Machine-learning estimates, not calculations

TiN (space group Fm-3m), vacancy-mediated Li diffusion, rock-salt, on Ti's site, paired with a vacancy of Ti by estimated r2SCAN → energy barrier for diffusion (excluding formation) 3.14 eV
wurtzite AlN, Mn in interstitial configuration with charge 0 by estimated r2SCAN → migration barrier 1.25 eV
TiSi2, O on interstitial sites, C54 by estimated r2SCAN → migration barrier 0.97 eV
bulk 2H-WS2, Re in interstitial configuration, q = +2 by ML-r2SCAN → long-range migration barrier 1.35 eV
BAs (space group F-43m), migration of interstitial Br, zinc-blende, charge +3 by ML-estimated r2SCAN → energy barrier for diffusion (excluding formation) 2.32 eV
diamond, H substituting C and migrating via a C vacancy [-1] by surrogate HSE06 → migration enthalpy 4.15 eV
litharge-type SnO, interstitial Sb atom in the +3 charge state by ML-estimated r2SCAN → rate-limiting migration barrier 1.04 eV
TiO2 (space group I41/amd), migration of interstitial Mo, anatase, charge +6 by ML-HSE06 → rate-limiting migration barrier 2.34 eV